Learned estimates of DFT results for materials that may not exist:

With ML-r2SCAN, we obtain for Na10Si12Y (space group I-43m, cubic) a predicted E_gap of 0.69 eV.